# A fitted model's guesses for known or invented materials (not calculations)

1. Pt(001) on a RuO2(101) substrate: ML-r2SCAN+rVV10 (remark: this method failed a lab check) work of separation 2.31 J m-2
2. interface between crystalline Ni3Ti and amorphous ZrO2: ML-r2SCAN (remark: a learned potential made the glass) unrelaxed work of separation 3.54 J m-2